ML estimates (not first-principles results):

With ML-DD-RSH-CAM, we obtain for Mo replacing In in Ga<sub>2</sub>InN<sub>3</sub> (Cmc2<sub>1</sub>) (remark: further charges may be stable) a charge-state transition level (0/−1) referenced to the VBM of 2.85 eV.
Calculations on Fm-3m HfO2(110) on C2/m Lu2Si2O7(010) with ML-r²SCAN+rVV10 with HSE06 band edges yield a valence-band offset (HfO<sub>2</sub> minus Lu<sub>2</sub>Si<sub>2</sub>O<sub>7</sub>) of 0.46 eV.
Calculations on SnZn<sub>2</sub>AlRbP<sub>6</sub> (C2/c) with ML-HSE06 yield an estimated E<sub>gap</sub> of 1.48 eV.
Calculations on LaPt5 on GaN(000-1) with ML-r²SCAN yield an interface energy per unit area of 1.03 J/m^2.
With ML-r²SCAN+rVV10, we obtain for AgBeAlTe3 (P21) an effective mass (holes) of 0.59 m_0.
Calculations on SnCa<sub>2</sub>SiAs<sub>4</sub> (I-42m) with ML-r²SCAN+rVV10 yield a bulk modulus K of 51.5 GPa.
Calculations on the (011) surface of Ca2RuGe3 (Fmmm) with ML-r²SCAN yield a vacuum work function of 3.30 eV.
Calculations on Zr4Sc4Mn5Pd5Rh2 (I4mm) with ML-r²SCAN yield an estimated E<sub>gap</sub> of 0.00 eV.
With ML-r²SCAN, we obtain for In and Pt on each other's sites in In<sub>2</sub>PtSr (Cmcm) (charge: 0) a defect formation energy E<sub>form</sub> of a closely spaced antisite pair of 1.54 eV.
Calculations on Be<sub>2</sub>CrBa<sub>2</sub>P<sub>2</sub>O<sub>2</sub> (I4/mmm) with ML-r²SCAN yield an estimated E<sub>gap</sub> of 0.00 eV.
With ML-r²SCAN+rVV10 with HSE06 band edges, we obtain for Y<sub>2</sub>SiO<sub>5</sub>(−111) covered by Cu<sub>3</sub>Au(111) an electron injection barrier of 3.21 eV.
With ML-r²SCAN+D3, we obtain for amorphous As24Ga24S52 (remark: a learned potential made the glass) an E<sub>form</sub> of -0.39 eV/atom.